Estimates, from a fitted model

In Dy3B0.9P0.1Pb the ML-estimated specific resistance is 89 microhm-centimetres at room temperature.
Near room temperature, the ML-estimated electrical resistivity of NaSb12Ru4 is 416 μΩ cm.